Machine-learning estimates, not calculations

* diamond-cubic germanium, defect pair of substitutional Mg and substitutional Au: surrogate HSE06 E_bind for Au(Ge)[0] + Mg(Ge)[-2] + 2 h⁺ → (Au(Ge)-Mg(Ge))[0] (positive = bound) 1.22 eV
* monoclinic hafnium(IV) oxide (No. 14), defect pair of a Cd-on-Hf substitution and a B-on-Hf substitution: surrogate HSE06 (remark: shallow levels aren't counted) donor level (0/+1) above Ev 0.73 eV
* zinc-blende aluminium arsenide (No. 216), defect pair of a Ti-on-Al substitution and a Ga-on-As substitution: surrogate HSE06 E_bind for Ga(As)[-1] + Ti(Al)[0] → (Ga(As)-Ti(Al))[-1] (positive = bound) 0.97 eV
* wurtzite zinc monoxide, defect pair of a Na-on-Zn substitution and a Ga-on-O substitution: ML-HSE06 E_bind for Ga(O)[+3] + Na(Zn)[-1] → (Ga(O)-Na(Zn))[+2] (positive = bound) 2.19 eV
* HfZrO4 (Pc), Ge on Hf's site next to Hf on Zr's site, an ordered alloy: estimated HSE06 E_bind for Fermi level in the middle of the gap (positive = bound) 0.15 eV
* wurtzite gallium mononitride, defect pair of the Li interstitial and the Ga self-interstitial: ML-estimated HSE06 E_bind for Fermi level in the middle of the gap (positive = bound) -0.9 eV
* WS2 (P63/mmc), Si migration by the interstitial mechanism, bulk 2H, charge +2: ML-r²SCAN migration barrier 1.29 eV
* rutile titanium(IV) oxide, Sc interstitial migration, triply positive: ML-r²SCAN migration barrier 0.73 eV
* fluorite calcium difluoride, defect pair of a F vacancy and a Ge-on-Ca substitution: ML-HSE06 E_bind for Fermi level at the conduction band minimum (positive = bound) 1.5 eV
* alpha-aluminum(III) oxide, defect pair of a P-on-O substitution and a Mo-on-Al substitution: ML-predicted HSE06 (remark: shallow levels aren't counted) transition level (+4/+5) below Ec 7.18 eV
* alpha-quartz SiO2 (P3221), Be on Si's site next to a vacancy of O: ML-estimated HSE06 (remark: shallow levels aren't counted) acceptor level (-1/0) below Ec 3.26 eV
* CuAu-I ordered InGaAs2 (P-4m2), vacancy of Ga next to a vacancy of In, an ordered alloy: ML-HSE06 (remark: shallow levels aren't counted) acceptor level (-1/0) below Ec 0.46 eV